# Properties predicted by machine learning for known or invented materials

Mg2Al8CuPt4 (P-1) | ML-r2SCAN | largest sphere-integrated spin magnetisation 0.31 Bohr magnetons
La$_{2}$MgCu$_{4}$Zn$_{3}$ (P-4m2, No. 115) | ML-r2SCAN | solar absorptance α$_{s}$ (opaque) 29.4 %
MgLi$_{6}$O$_{4}$ (Pnna, No. 52) | ML-r2SCAN+U | estimated E$_{g}$^SOC 5.33 eV
FrCoF$_{6}$ (P-1, No. 2) | ML-r2SCAN+U | volume 16.8 Å³ per atom
Ba$_{2}$Pt$_{4}$ZnGa$_{3}$ (P-4m2, No. 115) | ML-r2SCAN | plasmonic FOM (−Re ε/Im ε) at 633 nm 0.49
potassium chromate (Cmcm, No. 63) | ML-r2SCAN | elastic anisotropy (universal index) 0.66
wadeite-type Rb$_{2}$ZrSi$_{3}$O$_{9}$ | ML-r2SCAN | polaronic hole mass 12.4 m_e
AgPSe$_{3}$ (C2/m, No. 12) | ML-r2SCAN+rVV10 shifted to the HSE06 gap | estimated E$_{onset}$ − E$_{g}$ 0.214 eV